Approximate values from a learned model (not simulated directly)

Compound & Space group & Case & Method & Remark & Result \\
\hline
Ir$_5$VTi$_6$ & Cmmm, orthorhombic & - & ML-r2SCAN & - & modulus of elasticity in shear 92 GPa \\
BN & P63mc & C on N's site & ML-r2SCAN with HSE06 band edges & further charges may be stable & (0/-) CTL above the VBM 1.0 eV \\
amorphous Ga$_{0.46}$Ta$_{0.31}$Al$_{0.23}$O$_{1.25}$N$_{0.373}$ & - & - & ML-r2SCAN & a learned potential made the glass & formation energy -2.3 eV atom⁻¹ \\
Zr$_6$CaC$_2$ & P$\bar{3}$m1, trigonal & - & ML-r2SCAN & - & estimated energy band gap 0.0 eV \\
2L-PtTe & - & - & ML-r2SCAN+rVV10 & this method failed a lab check & energy per unit area required to separate the layers 0.71 J m-2 \\
NbCs$_2$AtBr$_5$ & Fmm2, orthorhombic & - & ML-r2SCAN+rVV10 & - & electron effective mass 1.7 m0 \\
monolayer WSi$_2$N$_4$ contacted by Nb (110) & - & - & ML-r2SCAN+rVV10 & - & energy per unit area to separate the interface into unrelaxed slabs 0.5 J m-2 \\
FeZn$_3$Cd$_8$Te$_{12}$ & P1, triclinic & - & ML-r2SCAN & - & ΔE$_f$ -0.5 eV atom⁻¹ \\
Sn$_2$Cs$_2$ICl$_5$ & Amm2, orthorhombic & - & ML-HSE06 & - & estimated energy band gap 1.4 eV \\
amorphous Si$_{0.58}$B$_{0.42}$O$_{1.01}$N$_{0.52}$ & - & - & ML-r2SCAN & a learned potential made the glass & ε$_s$ 4.6 \\
amorphous As$_4$Nb$_{72}$S$_{24}$ & - & - & ML-r2SCAN+rVV10 & a learned potential made the glass & elastic modulus 141 GPa \\
(110)-oriented AsY$_5$O$_9$ surface & C2/m, monoclinic & - & an ML model of the study of adsorption in HSE06+D4 (starting from r2SCAN's structures) & - & ΔE$_{ads}$ of N (HSE06-D4) 1.5 eV \\